Estimates for ideal, clean interfaces

Crystal & Theory & Remark & Work of separation [J/m^2] \\
\hline
tetragonal TaAs (103) grown on cubic PtIn₂ (111) & surrogate r2SCAN+rVV10 & - & 1.29 \\
cubic TlBr (110) grown on orthorhombic BaPdS₂ (110) & surrogate r2SCAN+rVV10 & - & 0.49 \\
Im-3m W(100) on F-43m InP(110) & surrogate r2SCAN+rVV10 & this method failed a lab check: work of separation & 3.09 \\
P-43m Cu3TaS4(100) on Pa-3 FeS2(100) & surrogate r2SCAN+rVV10 & - & 0.98 \\
cubic Au (100) grown on monoclinic Ta₆S (001) & surrogate r2SCAN+rVV10 & - & 4.3 \\
cubic Al (100) grown on rhombohedral Zr₃O (112̄3) & surrogate r2SCAN+rVV10 & - & 3.04 \\
NaTaO₃ (120)–La (001) interface & surrogate r2SCAN+rVV10 & this method failed a lab check: a work of adhesion's change between two substrates & 1.47 \\
Im-3m Li(110) on Pmc21 ScAlN2(010) [wurtzite (10-10)] & surrogate r2SCAN+rVV10 & this method failed a lab check: work of separation & 1.53 \\
tetragonal TiSb₂ (101) grown on hexagonal Ti₂GaN (101̄0) & surrogate r2SCAN+rVV10 & - & 1.57 \\
Fm-3m YH2(110) on Cmcm CaPtO3(110) & surrogate r2SCAN+rVV10 & this method failed a lab check: work of separation & 4.8 \\
orthorhombic SrNbO₃ (100) grown on hexagonal Ti₂AlN (0001) & surrogate r2SCAN+rVV10 & - & 3.1 \\
monoclinic MoO₂ (010) grown on hexagonal WC (101̄1) & surrogate r2SCAN+rVV10 & - & 2.9 \\
C2/m TaSb2(001) on R-3m MgB9N(10-11) & surrogate r2SCAN+rVV10 & this method failed a lab check: work of separation & 3.31 \\
cubic ThRh₃ (111) grown on rhombohedral Bi (011̄2) & surrogate r2SCAN+rVV10 & - & 2.42 \\
cubic YIr₂ (110) grown on cubic AlSb (110) & surrogate r2SCAN+rVV10 & this method failed a lab check: work of separation & 2.87 \\
cubic V₃Ge (100) grown on orthorhombic GeAsSe (001) & surrogate r2SCAN+rVV10 & this method failed a lab check: work of separation & 2.44 \\
cubic Ba₃SnO (100) grown on monoclinic CoGe (001) & surrogate r2SCAN+rVV10 & - & 2.14 \\
orthorhombic BaZnOS (010) grown on monoclinic Y₂SiO₅ (111̄) & surrogate r2SCAN+rVV10 & - & 0.7 \\
cubic YNiSb (110) grown on tetragonal CdZnTe₂ (100) [zincblende (110)] & surrogate r2SCAN+rVV10 & - & 1.57 \\
Fddd RuGa2(001) on Fm-3m Li2Te(111) & surrogate r2SCAN+rVV10 & - & 0.9 \\
TaN-terminated ε-TaN-type TaN (0001)–Ba (110) interface & surrogate r2SCAN+rVV10 & this method has passed no lab check, and failed one on pairs that react & 2.62 \\
I4/mcm Zr2Ni(101) on P63/mmc Re(0001) & surrogate r2SCAN+rVV10 & - & 4.31 \\
tetragonal V₈N (100) grown on cubic TbZn (110) & surrogate r2SCAN+rVV10 & - & 3.52 \\
R-3m KNdS2(0001) on Pnma SnSe(100) & surrogate r2SCAN+rVV10 & - & 0.27 \\